# Properties predicted by machine learning for real and hypothetical materials (not simulated directly)

When Ba6PdPt2Ag in R3, No. 146 is calculated with ML-DFT-r2SCAN, the Debye temperature (Θ_D) is 124 K.
We ran ML-DFT-r2SCAN on CoNbO4 in P2/c, No. 13 and found that its electron polaron binding energy E_p is 130 meV.
We ran ML-HSE06 with spin–orbit coupling on the InxAl1−xP (x = 0.75)/In0.5Al0.0625Ga0.4375Sb interface (substrate: GaSb(001)) and found that its estimated E_g(second layer) is 0.408 eV.
We ran ML-r2SCAN shifted to the HSE06 gap on GeWO4 in P2_13, No. 198 and found that its direct absorption onset at α = 1 μm⁻¹ is 4.88 eV.
When C8H15N3S in P-1 is calculated with ML-DFT-r2SCAN, the electron Fröhlich coupling constant is 4.5.
We ran ML-DFT-r2SCAN on Sr2CaPd7Ga2 in C2/m, No. 12 and found that its interband contribution to ε_2 at 0.5 eV is 62.
When Rb2Pb(IO3)6 in R-3, No. 148 is calculated with ML-DFT-r2SCAN, the modulus of elasticity is 44.2 GPa.
We ran ML-DFT-r2SCAN on Ca2Cu5Rh5 in Pmmm, No. 47 and found that its unscreened Drude ħω_p is 3.80 eV.